Neural-network predictions

Q: What does ML-DFT (r2SCAN) give for ZnPd6La [P4/mmm, no. 123]?
A: The plasma frequency ωp is 3.76 eV.

Q: What does ML-DFT (r2SCAN) give for ordered ScMg1.5Hg1.5 [P63/mcm, no. 193]?
A: The plasma frequency ωp is 3.59 eV.

Q: What does ML-r2SCAN+U give for Ta2CrO7 [I-4m2, no. 119]?
A: The plasma frequency ωp is 0.81 eV.

Q: What does ML-DFT (r2SCAN) give for Si3Au8Sn3 [Pnnm]?
A: The plasma frequency ωp is 3.94 eV.

Q: What does ML-DFT (r2SCAN) give for CoMo5Li6 [Immm, no. 71]?
A: The plasma frequency ωp is 3.54 eV.

Q: What does ML-DFT (r2SCAN) give for Pd2Co16Mn15Mg3 [Pmm2, no. 25]?
A: The plasma frequency ωp is 2.63 eV.

Q: What does ML-DFT (r2SCAN) give for Zr2TiHg6 [P6/mmm]?
A: The plasma frequency ωp is 3.40 eV.

Q: What does ML-DFT (r2SCAN) give for RhNiZr [Cmcm, no. 63]?
A: The plasma frequency ωp is 4.07 eV.